Surrogate-model predictions

estimated HSE06 run on wurtzite BeO in P63mc, Ti on Be's site next to interstitial H finished: binding energy of the complex for EF at the VBM (positive = bound) = -1.6 eV
ML-predicted HSE06 run on w-aluminum nitride, Ga substituting for Al next to P substituting for Al finished: binding energy of the complex for neutral defects (positive = bound) = 0.12 eV
ML-estimated HSE06 run on rutile titania, titanium divacancy finished: binding energy of the complex for neutral defects (positive = bound) = 0.62 eV
ML-HSE06 run on wurtzite ZnO in P63mc, Mo on Zn's site next to interstitial Ni finished: binding energy of the complex for (Mo_Zn–Ni_i)^{•••} formed from Mo_Zn^{••} + Ni_i^{•} (positive = bound) = -1.07 eV
ML-predicted HSE06 run on 3C-SiC in F-43m, Be on Si's site next to N on C's site finished: binding energy of the complex for EF at the VBM (positive = bound) = 0.74 eV
ML-estimated HSE06 run on α-quartz silicon dioxide in P3221, No. 154, Sc substituting for Si next to Sn substituting for Si finished: binding energy of the complex for (Sc_Si–Sn_Si)^{•} formed from Sc_Si^{•} + Sn_Si^{×} (positive = bound) = 0.39 eV
estimated HSE06 run on rutile germanium oxide, C substituting for O next to Ga substituting for O finished: binding energy of the complex for (C_O–Ga_O)^{•••} formed from C_O^{×} + Ga_O^{•••} (positive = bound) = 3.27 eV
ML-estimated HSE06 run on rutile SnO2 in P42/mnm, Ca on Sn's site next to Si on Sn's site finished: binding energy of the complex for (Ca_Sn–Si_Sn)^{••} formed from Ca_Sn^{•} + Si_Sn^{•} (positive = bound) = 0.96 eV